Q: What does ML-r²SCAN give for Pt2Re in P2/m?
A: The shear modulus of elasticity is 128 GPa.

Q: What does ML-r²SCAN give for Ga2Ca5Ge in I4/mcm?
A: The shear modulus of elasticity is 21.7 GPa.

Task: estimate the ML-r2SCAN+rVV10 result for PdTl2As4Se6S2 in Cc.
Answer: shear modulus of elasticity 8.3 GPa

Task: estimate the ML-r²SCAN result for PtSr2N2 in I4/mmm.
Answer: shear modulus of elasticity 42.8 GPa

Q: What does ML-r2SCAN+U give for Mn2CdNb3(PO4)6 in P1?
A: The shear modulus of elasticity is 42.1 GPa.

Q: What does ML-r²SCAN give for Cu2Sr3Si4 in C2/m?
A: The shear modulus of elasticity is 42.7 GPa.

Task: estimate the ML-r²SCAN result for FePd2Ge2 in P-3m1.
Answer: shear modulus of elasticity 35.4 GPa

Task: estimate the ML-r²SCAN result for Pd8Cu27Ga4Ba3 in I4/mmm.
Answer: shear modulus of elasticity 36.8 GPa

Q: What does ML-LDA give for CsCu7Sc8 in P-3m1?
A: The shear modulus of elasticity is 21.8 GPa.

Q: What does ML-r²SCAN give for Ca4Al2N in Cmmm?
A: The shear modulus of elasticity is 34.2 GPa.

Q: What does ML-r²SCAN give for UMgSr2O6 in P2_1/c?
A: The shear modulus of elasticity is 59 GPa.

Task: estimate the ML-r²SCAN result for Sc2FeAlC in P4/mmm.
Answer: shear modulus of elasticity 80 GPa